Surrogate-model predictions

ZnSe, Hf_Zn–V_Zn complex in charge state 0, zinc-blende by ML-r2SCAN -> activation energy for migration 1.58 eV
hcp Co, Na on Co moving with a neighbouring V_Co by surrogate r2SCAN -> migration barrier 1.25 eV